{"formula": "Sr5Te4S", "sg": "I4/mmm", "xc": "ML-r²SCAN+rVV10", "splitting of the top two valence bands [eV]": 0.000}
{"formula": "Nb₁₄RhPt", "sg": "Cmmm", "xc": "ML-r²SCAN", "RMS Fermi velocity [×10⁵ m/s]": 4.61}
{"formula": "Ca₄Be₃F₁₄", "sg": "P-62m", "xc": "ML-r²SCAN shifted to the HSE06 gap", "theoretical maximum power conversion efficiency of a 0.5 μm thick solar cell from direct absorption [%]": 0.0}
{"formula": "GdRuAu₃", "sg": "Pm-3m", "xc": "ML-r²SCAN", "solar absorptance α_s (opaque) [%]": 41.7}
{"formula": "LiVOF3", "sg": "P21", "xc": "ML-r²SCAN+U shifted to the HSE06 gap", "theoretical maximum power conversion efficiency of a 0.5 μm thick solar cell from direct absorption [%]": 0.5}
{"formula": "Sc₆Bi₅Sb", "sg": "C2/m", "xc": "ML-r²SCAN+rVV10", "light transmittance τ_v of a 10 nm layer [%]": 25.9}
{"formula": "SrPa₂Nb₂CdO₁₂", "sg": "P-31c", "xc": "ML-r²SCAN shifted to the HSE06 gap", "long-wavelength refractive-index anisotropy": 0.127}
{"formula": "wurtz-stannite Ag₂CdGeS₄", "case": "strontium substitutional on silver (SrAg), at the chemical potential limit most favorable to the defect", "xc": "ML-r²SCAN with HSE06 band edges", "remark": "further charges may be stable", "ΔE_f(q = -1) with the Fermi energy at the VBM [eV]": 3.89}
{"formula": "In₅Ag₅Te₄Se₆", "sg": "P-4m2", "xc": "ML-r²SCAN+rVV10 and r²SCAN", "hole–LO-phonon Fröhlich coupling α_h": 0.59}
{"formula": "LaYO2(SiN2)", "sg": "P3m1", "case": "at 300 K", "xc": "ML-r²SCAN", "specific-heat-weighted anharmonic phonon linewidth in percent of frequency": 2.24}
{"formula": "TiC₆N₄H₈F₆", "sg": "Cmmm", "xc": "ML-r²SCAN+rVV10", "crystal binding energy relative to isolated atoms [eV atom⁻¹]": 4.80}
{"formula": "Rh2VGa", "sg": "I4/mmm", "xc": "ML-r²SCAN", "44 component of the elastic stiffness tensor in Voigt notation [GPa]": 108.4}